Surrogate-model predictions

ML-predicted r2SCAN+rVV10 predicts that Mo(110) [Im3̄m]/Na(100) [Im3̄m] has an interfacial work of separation of 1.34 J/m^2.
ML-predicted r2SCAN+rVV10 gives Cmcm TaB(001) on Pm-3m TbHg(111) an interfacial work of separation of 3.17 J/m^2.
ML-predicted r2SCAN+rVV10 gives Al(001) on top of La₂SiO₅(1̄01) (remark: this method failed a lab check: a work of adhesion's change between two substrates) an interfacial work of separation of 0.94 J/m^2.
ML-predicted r2SCAN+rVV10 predicts that TiC(100) [Fm3̄m]/Pd₃B(001) [Pnma] has an interfacial work of separation of 2.43 J/m^2.